Predictions of a model fitted to DFT.

When non-crystalline Al0.46La0.3Ga0.24Ox is calculated with ML-DFT-r2SCAN (remark: a learned potential made the glass), the formation energy E_f is -3.12 eV/atom.
We ran ML-HSE06+SOC on AlSb/In0.1875Al0.8125As0.4375Sb0.5625 on InP(001) (remark: this method failed a lab check) and found that its valence band offset of the first layer with respect to the second layer is 0.28 eV.
When SrNb2O6 (010) on Lu2WO6 (101) is calculated with ML-r²SCAN+rVV10 (remark: this method failed a lab check), the ideal work of separation is 1.90 J/m2.
We ran ML-DFT-r2SCAN on the (011) surface plane of Ba2Ag intermetallic (Aem2, #39) and found that its vacuum work function is 2.35 eV.
We ran ML-r²SCAN with HSE06 band edges on HfH2 deposited on InGaP2 (001) (remark: this method failed a lab check) and found that its electron Schottky barrier is 0.66 eV.
When C12H32NbAg2O18 (P1, #1) is calculated with ML-r²SCAN+rVV10, the ΔHf is -0.77 eV/atom.
When Ta3Sn deposited on Ga2AsSb (001) is calculated with ML-r²SCAN with HSE06 band edges (remark: this method failed a lab check), the electron Schottky barrier is 0.18 eV.
We ran ML-r²SCAN+rVV10 on Fm-3m ScSb(100) on P4/mmm CuAu(001) (remark: this method failed a lab check) and found that its ideal work of separation is 2.14 J/m2.
We ran ML-r²SCAN+rVV10 on CaOI (P4/nmm, #129) and found that its electron effective mass m* is 1.04 m_0.
We ran ML-r²SCAN+U on MnK2As2O6(001) (P21, #4) and found that its IP is 4.10 eV.
When Si0.90625Ge0.09375/Si0.875Ge0.125 on Ge(110) is calculated with ML-HSE06+SOC (remark: this method failed a lab check), the conduction band offset of the second layer with respect to the first layer is 0.02 eV.
We ran ML-r²SCAN+rVV10 on Mn3CaNa8Si8Se24 (P-1, #2) and found that its electron effective mass m* is 3.3 m_0.